formula, space group, system, functional, remark, result
B3NaO7Se, No. 14, "(10-2) facet, from the bulk band edges", ML-HSE, -, valence band maximum below the vacuum level 8.04 eV
F8NpTl3, No. 139, -, ML-r²SCAN, -, estimated bandgap 0.65 eV
2L-CoS, -, -, ML-r2SCAN+rVV10, this method failed a lab check, ideal work of separation 0.412 J m-2
BaHfO9Si3, No. 188, substitutional boron on the silicon site, ML-r2SCAN with HSE06 band edges, further charges may be stable, trap level E_t − E_v (0/-1) 1.87 eV
C6Hf3LaV3, No. 119, -, ML-r²SCAN, -, ΔH_f -0.67 eV/atom
SrCa2Y8GeS16, R-3m, -, ML-HSE, -, estimated bandgap 2.55 eV
Si4Sr, No. 139, -, ML-r²SCAN, -, room-temperature resistivity 21.4 uOhm cm
Pnma Ru2Si(100) on an I4/mmm Ba4As2O(001) substrate, -, -, ML-r2SCAN+rVV10 with HSE06 band edges, this method failed a lab check, electron Schottky barrier 0.19 eV
CdTe(001)/CrB interface, -, -, ML-r2SCAN with HSE06 band edges, this method failed a lab check, electron Schottky barrier 0.38 eV
Mg7Be6In7, P1, -, ML-r²SCAN, -, plasma energy ħω_p 5.06 eV
Bi6NpO12, No. 148, -, ML-r²SCAN, -, ΔH_f -1.70 eV/atom
KO16Ru2S4Tl, No. 44, -, ML-r²SCAN, -, ΔH_f -1.41 eV/atom